Machine-learning estimates, not calculations

hexagonal Ru(10-11)/hexagonal ZnO(10-10) / ML-predicted r2SCAN+rVV10 (remark: this method failed a lab check: work of separation) / work of separation per unit area: 1.94 J/m^2
orthorhombic Cu₂GeTe₃(010)/rhombohedral Th₃N₄(0001) / ML-predicted r2SCAN+rVV10 (remark: this method failed a lab check: work of separation) / work of separation per unit area: 0.85 J/m^2
orthorhombic KAs(001)/B1 CdO(100) / ML-predicted r2SCAN+rVV10 / work of separation per unit area: 0.52 J/m^2
Pm-3m ThTe(111) on P-31m Ta2N(10-10) / ML-predicted r2SCAN+rVV10 / work of separation per unit area: 2.99 J/m^2
cubic SrPd₂(100)/full-Heusler Co₂MnAl(110) / ML-predicted r2SCAN+rVV10 / work of separation per unit area: 2.77 J/m^2
Pm-3m HoRh(110) on R-3m NaYS2(10-14) / ML-predicted r2SCAN+rVV10 (remark: this method failed a lab check: work of separation) / work of separation per unit area: 1.04 J/m^2
L12 Ni₃Si(110)/perovskite Ti₃AlN(110) / ML-predicted r2SCAN+rVV10 / work of separation per unit area: 5.58 J/m^2
C49 ZrSi₂(010)/H-phase Ti₂AlN(0001) / ML-predicted r2SCAN+rVV10 / work of separation per unit area: 5.34 J/m^2